Pd3W (I4/mmm, #139) was studied in ML-r²SCAN, where its predicted electronic band gap equals 0.00 eV. Co14GaV (Cmmm, #65) was studied in ML-r²SCAN, where its predicted electronic band gap equals 0.00 eV.